Predictions of a model fitted to DFT for known or invented materials (not calculations):

amorphous Sb20Si4Se76
functional: ML-r²SCAN+D3
remark: a learned potential made the glass
formation energy: -0.09 eV/atom

Ca2La2O5 [I4/mmm]
functional: ML-r²SCAN+rVV10
remark: without LO-TO splitting
highest zone-center phonon: 550 cm-1

CdSb gate electrode on HfO2
functional: ML-r²SCAN
remark: a learned potential made the glass
unrelaxed work of separation: 0.55 J/m²

MgTl2Zn2As4O12 [P-1]
functional: ML-HSE
electronic permittivity: 3.33

MnTcAs8 [P42/n]
functional: ML-HSE
predicted band gap: 0.00 eV

(40-1) OCu2Pb2 surface [C2/m]
functional: ML-r²SCAN+rVV10
work function: 3.97 eV

InPr2O6 [P21]
functional: ML-r²SCAN+U
electron effective mass: 9.8 m_e

tetragonal BaO2(001)/tetragonal Ba4Sb2O(001) heterojunction
functional: ML-r²SCAN+rVV10 with HSE06 band edges
valence offset (film less substrate): -2.54 eV

SnVO3F [C2/c], at 300 K
functional: ML-r²SCAN+rVV10
isotopically pure lattice thermal conductivity: 7.0 W/(m K)

Zr8Ga4AgPd2 [P4/mmm]
functional: ML-r²SCAN
shear modulus: 39.6 GPa

monoclinic NbTe2(20-1)/rhombohedral Cs2O(0001) interface
functional: ML-r²SCAN+rVV10
remark: this method failed a lab check
work of separation: 0.54 J/m²

K6Sn2O5 [P-1]
functional: ML-r²SCAN
hole mass: 3.5 m_e